compound; symmetry; case; theory; remark; result
orthorhombic Hg1 Sc2 Te4; Pnma; neutral tellurium vacancy, under tellurium-rich conditions; ML-r2SCAN+rVV10; -; defect formation energy 1.56 eV
orthorhombic Rh1 Sm3; Pnma; (101) facet; ML-r2SCAN meta-GGA; -; surface energy 1.00 J/m²
monoclinic Ag2 In1 Zn1; P2/m; -; ML-r2SCAN meta-GGA; -; plasma frequency 7.71 eV
interface of K0.5Na0.5Ta0.5Sb0.5O3 with BiSc0.75Al0.25O3 on a (001) Ba0.5Sr0.5ZrO3 substrate; -; -; an ML model of a dielectric-dependent hybrid+SOC; this method failed a lab check; electron barrier from the first layer into the second -0.25 eV